# A fitted model's guesses for real and hypothetical materials

formula & symmetry & system & theory & remark & ionization energy [eV] \\
\hline
thenardite-type cadmium orthosilicate & - & (111)-oriented surface, from the bulk band edges & ML-DFT (r2SCAN) & - & 5.58 \\
BeSiN2 & Pca21 & (110) surface, from the bulk band edges & ML-hybrid DFT (HSE06) & - & 7.71 \\
neodymium niobate (NdNbO4) & P2/m & (101)-oriented surface, from the bulk band edges & ML-hybrid DFT (HSE06) & 4f levels left out & 7.13 \\
BaSiO3 & Pm-3m & (100) surface, from the bulk band edges & ML-hybrid DFT (HSE06) & - & 5.20 \\
Al3NS3 & Pnma & (101)-oriented surface, from the bulk band edges & ML-DFT (r2SCAN) & - & 6.77 \\
Si7Au6Se6S11 & Pccn & (110)-oriented surface, from the bulk band edges & ML-hybrid DFT (HSE06) & - & 6.21 \\
Mg2ZnO3 & C2/c & (10-1)-oriented surface, from the bulk band edges & ML-hybrid DFT (HSE06) & - & 5.91 \\
ScGaCO & P63mc & (11-20)-oriented surface, from the bulk band edges & ML-hybrid DFT (HSE06) & - & 4.45 \\
nickel niobate (NiNb2O6) & P21/c & (102)-oriented surface, from the bulk band edges & ML-r²SCAN+U & - & 7.74 \\
C14H15N3O & Cc & (33-1)-oriented surface, from the bulk band edges & ML-hybrid DFT (HSE06) & - & 5.88 \\
Ca5Ga2H8N4 & P-6 & (0001)-oriented surface, from the bulk band edges & ML-DFT (r2SCAN) & - & 3.88 \\
Ba2CuC6O6N6 & R-3 & (0001) surface, from the bulk band edges & ML-hybrid DFT (HSE06) & - & 6.55 \\
Rb6Na3AlAs4 & P63/mmc & (0001)-oriented surface, from the bulk band edges & ML-hybrid DFT (HSE06) & - & 2.27 \\
Sr2CaSc4O9 & P1 & (100)-oriented surface, from the bulk band edges & ML-hybrid DFT (HSE06) & - & 5.54 \\
MgGa3GeP5 & I-42d & (001) surface, from the bulk band edges & ML-DFT (r2SCAN) & - & 5.23 \\
HfVO4 & I41md & (100)-oriented surface, from the bulk band edges & ML-hybrid DFT (HSE06) & - & 7.22 \\